Zn0.4375Cd0.5625Se/Hg0.6875Cd0.1875Mg0.125S0.875Se0.125 on InP(001) by ML-HSE06+SOC (remark: this method failed a lab check) => CBO (Hg0.6875Cd0.1875Mg0.125S0.875Se0.125 relative to Zn0.4375Cd0.5625Se) -0.80 eV
cubic ZnAl2O4(100) covered by tetragonal BaWO4(001) by ML-r2SCAN+rVV10 with HSE06 band edges => VBO (BaWO4 relative to ZnAl2O4) -0.36 eV
amorphous Ba43N21H36 (at.%, mass density 2.304 g cm⁻³) by ML-r2SCAN+rVV10 (remark: a learned potential made the glass) => E_form -0.78 eV atom⁻¹
V-Fe-Ni-Pt compound V6Fe3Ni7Pt6 [I4/mmm], (001) facet by ML-RPBE => OH adsorption energy using the revised PBE functional of Hammer, Hansen and Nørskov 0.60 eV